Ni3CaSe4 [No. 51], vacant Ni site (VNi) by ML-HSE06 (remark: further charges may be stable) => trap level E_t − E_v (0/1+) 0.24 eV
MgB2C2 [No. 64], P substitutional on C (PC) by ML-r²SCAN with HSE06 band edges (remark: further charges may be stable) => trap level E_t − E_v (0/1+) 1.72 eV
ZrCaGeO5 [No. 149], antisite Zr on the Ge sublattice (ZrGe) by ML-HSE06 (remark: further charges may be stable) => trap level E_t − E_v (0/1+) 1.00 eV
Ag2GeO3 [No. 19], N substitutional on O (NO) by ML-r²SCAN with HSE06 band edges (remark: further charges may be stable) => trap level E_t − E_v (0/1+) 0.24 eV
U2CeK3S6 [No. 12], antisite K on the U sublattice (KU) by ML-DD-RSH-CAM (remark: further charges may be stable) => trap level E_t − E_v (0/1+) 0.40 eV
L-Mg2NF, vanadium substitutional on Mg by ML-r²SCAN with HSE06 band edges (remark: further charges may be stable) => trap level E_t − E_v (0/1+) 2.68 eV
Ga27As26Bi [No. 1], H interstitial (H(i)) by ML-r²SCAN with HSE06 band edges (remark: further charges may be stable) => trap level E_t − E_v (0/1+) 0.77 eV
ZnSr4O5 [No. 12], interstitial Sr (Sr(i)) by ML-HSE06 (remark: further charges may be stable) => trap level E_t − E_v (0/1+) 4.05 eV
Ag2ZnSiS4 [I-4], Si on Zn's site by ML-r²SCAN with HSE06 band edges (remark: further charges may be stable) => trap level E_t − E_v (0/1+) 1.62 eV
Ga3CdMn4Se8 [No. 147], Si substitutional on Mn (SiMn) by ML-DD-RSH-CAM (remark: further charges may be stable) => trap level E_t − E_v (0/1+) 1.38 eV
AlNdGe2O7 [No. 14], vacant O site (VO) by ML-DD-RSH-CAM (remark: further charges may be stable; 4f levels left out) => trap level E_t − E_v (0/1+) 3.74 eV
BeLuKS3 [No. 63], antisite S on the Lu sublattice (SLu) by ML-r²SCAN+rVV10 with HSE06 band edges (remark: further charges may be stable) => trap level E_t − E_v (0/1+) 1.01 eV
Ba3Al4O9 [P-1], Si on Al's site by ML-HSE06 (remark: further charges may be stable) => trap level E_t − E_v (0/1+) 5.25 eV
Fe2Al3La5Te5O30 [No. 33], I substitutional on O (IO) by ML-HSE06 (remark: further charges may be stable) => trap level E_t − E_v (0/1+) 2.57 eV
Cd3Se3O10 [No. 4], vacant O site (VO) by ML-r²SCAN with HSE06 band edges (remark: further charges may be stable) => trap level E_t − E_v (0/1+) 1.94 eV
BeSnAsP [I212121], Se on As's site by ML-HSE06 (remark: further charges may be stable) => trap level E_t − E_v (0/1+) 1.18 eV